formula  method  remark  result
In0.125Al0.875As0.0625P0.9375/Hg0.5625Zn0.125Mg0.3125S0.875Se0.125 on GaAs(001)  ML-HSE06 with spin–orbit coupling  this method failed a lab check  CBM of Hg₀.₅₆₂₅Zn₀.₁₂₅Mg₀.₃₁₂₅S₀.₈₇₅Se₀.₁₂₅ relative to In₀.₁₂₅Al₀.₈₇₅As₀.₀₆₂₅P₀.₉₃₇₅ -0.8 eV
Al₀.₄₃₇₅Ga₀.₅₆₂₅As₀.₅Sb₀.₅/In₀.₁₂₅Al₀.₆₈₇₅Ga₀.₁₈₇₅Sb interface on a (001) GaSb substrate  ML-HSE06 with spin–orbit coupling  this method failed a lab check  CBM of In₀.₁₂₅Al₀.₆₈₇₅Ga₀.₁₈₇₅Sb relative to Al₀.₄₃₇₅Ga₀.₅₆₂₅As₀.₅Sb₀.₅ 0.5 eV
In0.25Al0.3125Ga0.4375As0.6875Sb0.3125/In0.0625Al0.1875Ga0.75As0.375P0.0625Sb0.5625 on InP(110)  ML-HSE06 with spin–orbit coupling  this method failed a lab check  CBM of In₀.₀₆₂₅Al₀.₁₈₇₅Ga₀.₇₅As₀.₃₇₅P₀.₀₆₂₅Sb₀.₅₆₂₅ relative to In₀.₂₅Al₀.₃₁₂₅Ga₀.₄₃₇₅As₀.₆₈₇₅Sb₀.₃₁₂₅ 0.2 eV
Hg₀.₁₂₅Mg₀.₈₇₅S₀.₇₅Te₀.₂₅/HgₓCd₁₋ₓS (x = 0.125) interface on a (001) In₀.₈₁₂₅Al₀.₁₈₇₅P substrate  ML-HSE06 with spin–orbit coupling  this method failed a lab check  CBM of Hg₀.₁₂₅Cd₀.₈₇₅S relative to Hg₀.₁₂₅Mg₀.₈₇₅S₀.₇₅Te₀.₂₅ -0.9 eV
InₓAl₁₋ₓAs (x = 0.25)/Al₀.₈₇₅Ga₀.₁₂₅As₀.₅₆₂₅P₀.₄₃₇₅ interface on a (001) GaAs substrate  ML-HSE06 with spin–orbit coupling  this method failed a lab check  CBM of Al₀.₈₇₅Ga₀.₁₂₅As₀.₅₆₂₅P₀.₄₃₇₅ relative to In₀.₂₅Al₀.₇₅As -0.2 eV
GaAs/ZnS0.75Te0.25 on GaAs(110)  ML-HSE06 with spin–orbit coupling  this method failed a lab check  CBM of ZnS₀.₇₅Te₀.₂₅ relative to GaAs 0.0 eV
Si₁₋ₓGeₓ (x = 0.1875)/Si₁₋ₓGeₓ (x = 0.46875) interface on a (110) Ge substrate  ML-HSE06 with spin–orbit coupling  this method failed a lab check  CBM of Si₀.₅₃₁₂₅Ge₀.₄₆₈₇₅ relative to Si₀.₈₁₂₅Ge₀.₁₈₇₅ 0.2 eV
Si0.875Ge0.125/Ge on Ge(110)  ML-HSE06 with spin–orbit coupling  this method failed a lab check  CBM of Ge relative to Si₀.₈₇₅Ge₀.₁₂₅ 0.4 eV
In₀.₅Ga₀.₅As₀.₉₃₇₅Sb₀.₀₆₂₅/InAs₁₋ₓPₓ (x = 0.875) interface on a (001) Zn₀.₇₅Cd₀.₂₅Se substrate  ML-HSE06 with spin–orbit coupling  this method failed a lab check  CBM of InAs₀.₁₂₅P₀.₈₇₅ relative to In₀.₅Ga₀.₅As₀.₉₃₇₅Sb₀.₀₆₂₅ 0.2 eV
Al₀.₆₂₅Ga₀.₃₇₅As₀.₉₃₇₅Sb₀.₀₆₂₅/Ge interface on a (001) Si₀.₅Ge₀.₅ substrate  ML-HSE06 with spin–orbit coupling  this method failed a lab check  CBM of Ge relative to Al₀.₆₂₅Ga₀.₃₇₅As₀.₉₃₇₅Sb₀.₀₆₂₅ 0.0 eV
InP/Si₁₋ₓGeₓ (x = 0.625) interface on a (001) MgS substrate  ML-HSE06 with spin–orbit coupling  this method failed a lab check  CBM of Si₀.₃₇₅Ge₀.₆₂₅ relative to InP 0.1 eV
GaAs₁₋ₓSbₓ (x = 0.0625)/Ge interface on a (001) Al₀.₅Ga₀.₅P substrate  ML-HSE06 with spin–orbit coupling  this method failed a lab check  CBM of Ge relative to GaAs₀.₉₃₇₅Sb₀.₀₆₂₅ -0.1 eV